Rough figures, taken from calculations and perturbed at random.

For a system consisting of the (Mn_Ga–Va_N) defect complex in wurtzite GaN, the approximate HSE06 binding energy (positive if they attract) (Mn_Ga(-1) + v_N(+1) → Mn_Ga–v_N(0)) is about 0.9 eV.
Next is the (La_Hf–Zr_Hf) defect complex in ferroelectric orthorhombic HfO2 (remark: the host may rearrange around La_Hf–Zr_Hf(+2); the host may rearrange around La_Hf(+2)), where approximate PBE0 puts the binding energy (positive if they attract) (La_Hf(+2) + Zr_Hf(0) → La_Hf–Zr_Hf(+2)) at -0.37 eV.
We report the approximate PBE0 binding energy (positive if they attract) (Na_Zn(-1) + v_O(0) → Na_Zn–v_O(-1)) for Na on Zn's site next to a vacancy of O in wurtzite ZnO (P63mc) (remark: a level of Na_Zn may be missing) as 0.43 eV.
Approximate HSE06 puts the binding energy (positive if they attract) (Fermi level at the host's own trapped hole's level) for the (Ga_In–Va_In) defect complex in bixbyite In2O3 (Ia-3) (remark: Ga_In–v_In(+2) can rearrange into a lower defect; the host may rearrange around Ga_In–v_In(+2); v_In(+2) can rearrange into a lower defect; the host may rearrange around v_In(+2)) at about 0.5 eV.
